Q: What does ML-r2SCAN on a learned potential's paths give for O migration by the vacancy mechanism in Ba2GeO4 (I41/amd) (charge: -2, path: the easiest)?
A: The diffusion energy barrier is 0.37 eV.

Task: estimate the ML-DFT (r2SCAN) result for Y2Fe2Ni6As2N3 (P-6m2).
Answer: predicted VBM–CBM gap 0.00 eV

Task: estimate the ML-HSE06+SOC result for the In0.125Al0.5Ga0.375As/Ga0.875Al0.125Sb interface, strained to AlAs0.55Sb0.45 (110) (remark: this method failed a lab check).
Answer: CBO (Al0.125Ga0.875Sb relative to In0.125Al0.5Ga0.375As) 0.28 eV

Q: What does ML-DFT (r2SCAN) give for a neutral S vacancy (VS) in AgGaS2 (Pmc2_1) (S-rich conditions)?
A: The formation energy is 2.02 eV.

Task: estimate the ML-r2SCAN with HSE06 band edges result for a Na dopant on a Be site (NaBe) in Ag2BeSnS4 (I-4) (remark: further charges may be stable).
Answer: transition level ε(-/0) measured from the VBM 0.31 eV

Q: What does ML-r2SCAN+rVV10 give for Cd2NiGe3O9 (I-42m)?
A: The B0 is 139 GPa.

Task: estimate the ML-r2SCAN+rVV10 result for the (112) surface plane of LaCdSe2 (P4/nmm).
Answer: surface energy per unit area 0.56 J/m^2

Task: estimate the ML-r2SCAN+rVV10 result for Zn3Co6Ag2Ge3Te14 (Cmmm).
Answer: B0 63 GPa

Q: What does ML-r2SCAN+rVV10 give for face-centered cubic Au(100) on top of hexagonal AlN(11-20) (remark: this method failed a lab check)?
A: The separation work is 1.47 J/m^2.

Q: What does ML-DFT (r2SCAN) give for Y2LaAg3 (Cmmm)?
A: The predicted VBM–CBM gap is 0.00 eV.

Task: estimate the ML-r2SCAN+rVV10 with HSE06 band edges result for the calcite-type MgCO3(10−14)–Co(0001) interface.
Answer: n-type SBH 2.74 eV

Task: estimate the ML-DFT (r2SCAN) result for Zn2Co3O8 (P4_332).
Answer: rigidity modulus 61 GPa

Q: What does ML-DFT (r2SCAN) give for the (001) surface plane of TaCuSi (Pnma)?
A: The E_vac − EF is 4.62 eV.

Task: estimate the ML-r2SCAN+rVV10 with HSE06 band edges result for cubic RhSi(110) on top of rhombohedral B6P(01-12) (remark: this method failed a lab check).
Answer: n-type SBH 1.46 eV

Q: What does ML-r2SCAN+rVV10 give for the Zn(10-10)/monolayer SnS junction?
A: The work of separation without relaxation is 0.52 J/m^2.

Q: What does ML-HSE06 with spin-orbit coupling where it matters, averaged at 300 K, over all directions give for AgGaOSe (I2_12_12_1)?
A: The ⟨mh*⟩ (HSE06) is 0.91 m_0.

Q: What does ML-r2SCAN+rVV10 give for Ag2ZnCoS3 (Ima2)?
A: The rigidity modulus is 17.5 GPa.

Q: What does ML-r2SCAN+rVV10 with HSE06 band edges give for P3121 GeO2(10-11) on P42/mnm SnO2(101), fit 2?
A: The VBO (GeO2 relative to SnO2) is -0.83 eV.

Q: What does ML-HSE06 on a learned potential's paths give for Cl vacancy (V_Cl) diffusion in La3Ti2O8Cl (C2/c) (ion charge: -1, path: the easiest)?
A: The diffusion energy barrier is 0.98 eV.

Task: estimate the ML-r2SCAN+rVV10 result for melt-quenched amorphous 84TeO2·16MgO (remark: a learned potential made the glass).
Answer: E-modulus 47.4 GPa

Task: estimate the ML-DFT (r2SCAN) result for Mg3BeCrS7 (P6_3).
Answer: effective mass of holes 1.63 m_0

Q: What does ML-DFT (r2SCAN) give for a-Ti67Ta19Si14 (remark: a learned potential made the glass)?
A: The formation energy relative to the pure elements is -0.13 eV per atom.

Task: estimate the ML-hybrid DFT (HSE06) result for a neutral O vacancy (VO) in Sr5BeMoO9 (Pc) (O-rich conditions).
Answer: formation energy 4.24 eV

Task: estimate the ML-DFT (r2SCAN) result for the Be5Au/Cd2SeTe(110) contact.
Answer: interface energy per unit area 0.73 J/m^2